The (001) surface of ScTeGe4 (Amm2) was studied in ML-r2SCAN, where its E_surf equals 0.30 J/m^2.
niobium nitride (100) [Fm-3m] on silica(001) [I-42d] was studied in ML-r2SCAN+rVV10 (remark: this method failed a lab check), where its work of separation W_sep equals 1.86 J/m^2.
La9Y10In20Pt2 (Cmc21) was studied in ML-r2SCAN, where its ΔE_f equals -0.72 eV atom⁻¹.
Ba2MgZnAs2F2 (P-4m2) was studied in ML-HSE06, where its predicted bandgap equals 1.91 eV.